These calculated values have been blurred a little, so none is exact

Calculations on an Au substitutional neighboring a P substitutional (Au(Si)–P(Si)) in diamond cubic Si [Fd3̄m, no. 227] with approximate HSE06 (remark: at or just beyond a band edge in HSE06) yield a transition level below conduction band (-1/-2) of 0.27 eV. Calculations on Al on Sc's site next to N on O's site in cubic Sc2O3 [Ia-3] with approximate HSE06 yield a transition level below conduction band (+2/0) of 3.32 eV. Calculations on a Ca dopant on a Ga site neighboring a Ca dopant on a Ga site (Ca(Ga)–Ca(Ga)) in wurtzite GaN with approximate HSE06 yield a transition level below conduction band (-1/-2) of 1.86 eV. With approximate HSE06, we obtain for C on O's site next to N on O's site in monoclinic HfO2 [P21/c] (remark: a level of C_O–N_O may be missing) a transition level below conduction band (+1/-3) of 2.1 eV. Calculations on a Li dopant on a Ga site (Li(Ga)) in monoclinic Ga₂O₃ with approximate HSE06 yield a transition level below conduction band (-1/-2) of 2.62 eV. Calculations on a Cl dopant on an O site neighboring an Y dopant on a Zr site (Cl(O)–Y(Zr)) in monoclinic ZrO₂ [P2₁/c, no. 14] with approximate HSE06 yield a transition level below conduction band (0/-1) of 0.11 eV. Calculations on antisite B on the N sublattice neighboring a Mg dopant on a B site (B(N)–Mg(B)) in hexagonal BN with approximate HSE06 (remark: B_N–Mg_B(-3) has rearranged away from the named sites; B_N–Mg_B(-3) may not be converged) yield a transition level below conduction band (-1/-3) of 0.34 eV. With approximate HSE06, we obtain for Hf on Si's site next to interstitial Cu in alpha-quartz SiO2 [P3221] (remark: the host may rearrange around Hf_Si–Cu_i(-1)) a transition level below conduction band (+1/-1) of 2.23 eV. With approximate HSE06, we obtain for Ga on As's site next to Mg on Ga's site in zinc-blende GaAs [F-43m] a transition level below conduction band (0/-1) of 1.37 eV. Calculations on a Hf dopant on an Al site neighboring a N dopant on an O site (Hf(Al)–N(O)) in rhombohedral LaAlO₃ with approximate HSE06 (remark: Hf_Al–N_O(+4) has rearranged away from the named sites; Hf_Al–N_O(+4) may not be converged) yield a transition level below conduction band (+4/+2) of 4.01 eV. Calculations on a F dopant on an O site (F(O)) in sapphire (Al₂O₃) with approximate HSE06 yield a transition level below conduction band (+1/-1) of 0.41 eV.